{"compound": "orthorhombic C₈H₁₆B₂CaN₄", "space_group": "Ccce", "system": "calculated at 300 K", "method": "ML-r²SCAN+rVV10", "median free path (heat carriers) [nm]": 12.8}
{"compound": "monoclinic BNO₄", "space_group": "P2₁/c", "system": "calculated at 300 K", "method": "ML-r²SCAN+U", "median free path (heat carriers) [nm]": 7.0}
{"compound": "trigonal KLiThF₆", "space_group": "P-3", "system": "calculated at 300 K", "method": "ML-r2SCAN meta-GGA", "median free path (heat carriers) [nm]": 11.7}
{"compound": "monoclinic Ac₂Ta₂O₇Cl₂", "space_group": "C2/m", "system": "calculated at 300 K", "method": "ML-r2SCAN meta-GGA", "median free path (heat carriers) [nm]": 28.2}
{"compound": "tetragonal Cd₂In₄SiGeN₈", "space_group": "I-42m", "system": "calculated at 300 K", "method": "ML-r2SCAN meta-GGA", "median free path (heat carriers) [nm]": 268}
{"compound": "SnCrPO6", "space_group": "P42nm", "system": "at 300 K", "method": "ML-r²SCAN+U", "median free path (heat carriers) [nm]": 102}
{"compound": "Li2GeIrO6", "space_group": "P2/c", "system": "at 300 K", "method": "ML-r2SCAN meta-GGA", "median free path (heat carriers) [nm]": 31.6}
{"compound": "cubic TiZnIrAl", "space_group": "F-43m", "system": "calculated at 300 K", "method": "ML-r2SCAN meta-GGA", "median free path (heat carriers) [nm]": 18.4}
{"compound": "tetragonal praseodymium arsenate", "space_group": "I4₁/a", "system": "calculated at 300 K", "method": "ML-r2SCAN meta-GGA", "median free path (heat carriers) [nm]": 38}
{"compound": "orthorhombic DyMoB₄", "space_group": "Pbam", "system": "calculated at 300 K", "method": "ML-r2SCAN meta-GGA", "median free path (heat carriers) [nm]": 279}
{"compound": "orthorhombic Ba₆Ga₂TeO₁₂", "space_group": "Fmmm", "system": "calculated at 300 K", "method": "ML-r2SCAN meta-GGA", "median free path (heat carriers) [nm]": 20.8}
{"compound": "orthorhombic Y₂GaSbO₇", "space_group": "Imma", "system": "calculated at 300 K", "method": "ML-r2SCAN meta-GGA", "median free path (heat carriers) [nm]": 25.9}